crystal	symmetry	theory	predicted energy band gap [eV]
Zn16F15Sb15NH	Amm2	ML-HSEsol	0.32
Pb2CdPtO6	Cmmm	ML-HSE06 hybrid DFT	0.00
AlBBeTe4	Pm	ML-HSE06 hybrid DFT	1.47
VPd6Au2	P-62m	ML-HSE06 hybrid DFT	0.00